# Values estimated by a neural network for known or invented materials (not first-principles results)

## K2VF6 (Pmn21)
ML-DFT-r2SCAN results
vibrational energy at 0 K: 47 meV/atom

## C16H13IN2O (P-1)
ML-DFT-r2SCAN results
vibrational energy at 0 K: 209 meV/atom

## Y2CuSi3 (P6/mmm)
ML-DFT-r2SCAN results
vibrational energy at 0 K: 42 meV/atom

## Cd4MnSe4S (P-1)
ML-DFT-r2SCAN results
vibrational energy at 0 K: 25 meV/atom

## LaNi9In2 (P4/mbm)
ML-DFT-r2SCAN results
vibrational energy at 0 K: 31 meV/atom

## Li3Sb2(NO4)3 (Ccce)
ML-r2SCAN+U results
vibrational energy at 0 K: 92 meV/atom

## Ag8BiTe6 (R-3)
ML-r2SCAN+rVV10 results
vibrational energy at 0 K: 15 meV/atom

## Hf2Ti8SiN7O (Pm-3m)
ML-DFT-r2SCAN results
vibrational energy at 0 K: 64 meV/atom

## La3(BO3)2Cl3 (P63/m)
ML-r2SCAN+U results
vibrational energy at 0 K: 73 meV/atom

## Zr2Pd2InSb (P2)
ML-DFT-r2SCAN results
vibrational energy at 0 K: 27 meV/atom

## SnPtS2 (Pmna)
ML-DFT-r2SCAN results
vibrational energy at 0 K: 36 meV/atom

## Mo6WSe6S10 (Pm)
ML-r2SCAN+rVV10 results
vibrational energy at 0 K: 48 meV/atom

## AgNiF3 (R-3m)
ML-r2SCAN+U results
vibrational energy at 0 K: 42 meV/atom

## KErSe2 (R-3m)
ML-r2SCAN+rVV10 results
vibrational energy at 0 K: 23 meV/atom

## K3BaCu7Te6 (C2/m)
ML-DFT-r2SCAN results
vibrational energy at 0 K: 20 meV/atom

## Sc4GeSe3 (I4/mmm)
ML-DFT-r2SCAN results
vibrational energy at 0 K: 32 meV/atom

## Zr5ZnP3 (P63/mcm)
ML-DFT-r2SCAN results
vibrational energy at 0 K: 39 meV/atom

## CuC10N4H4Pt4Br2 (P-1)
ML-r2SCAN+rVV10 results
vibrational energy at 0 K: 141 meV/atom

## LaGdCu2O4 (P-3m1)
ML-DFT-r2SCAN results
vibrational energy at 0 K: 51 meV/atom

## HoTaIr2O7 (P-1)
ML-DFT-r2SCAN results
vibrational energy at 0 K: 68 meV/atom

## Cu2Au2O3 (I41/amd)
ML-DFT-r2SCAN results
vibrational energy at 0 K: 54 meV/atom

## Rb2S2 (Immm)
ML-r2SCAN+rVV10 results
vibrational energy at 0 K: 24 meV/atom

## Sr5Al3N (P63/mcm)
ML-DFT-r2SCAN results
vibrational energy at 0 K: 28 meV/atom

## Cs2LiLuBr6 (Fm-3m)
ML-r2SCAN+rVV10 results
vibrational energy at 0 K: 18 meV/atom

## MgFeTeSe (R3m)
ML-r2SCAN+rVV10 results
vibrational energy at 0 K: 29 meV/atom

## AuY3O6 (P-1)
ML-DFT-r2SCAN results
vibrational energy at 0 K: 61 meV/atom

## BiAl11O17 (P63/mmc)
ML-DFT-r2SCAN results
vibrational energy at 0 K: 89 meV/atom

## YScO2Te (P21/m)
ML-DFT-r2SCAN results
vibrational energy at 0 K: 51 meV/atom

## RaHo3TaTiO10 (Amm2)
ML-DFT-r2SCAN results
vibrational energy at 0 K: 61 meV/atom

## BaMg3(P2O7)2 (P21/c)
ML-DFT-r2SCAN results
vibrational energy at 0 K: 93 meV/atom

## Ga2SeS2 (I41md)
ML-DFT-r2SCAN results
vibrational energy at 0 K: 39 meV/atom

## Mn7CuH4F12 (Cm)
ML-r2SCAN+U results
vibrational energy at 0 K: 70 meV/atom